Learned estimates of DFT results for possibly hypothetical materials (not first-principles results)

According to ML-r2SCAN+rVV10, hexagonal BaAgP (0001) deposited on cubic CaF2 (110) (remark: this method failed a lab check) has a work of separation of 0.53 J/m².

According to ML-r2SCAN+rVV10, hexagonal Ti2InN (0001) deposited on orthorhombic ScAlN2 (010) [wurtzite (10-10)] (remark: this method failed a lab check) has a work of separation of 2.92 J/m².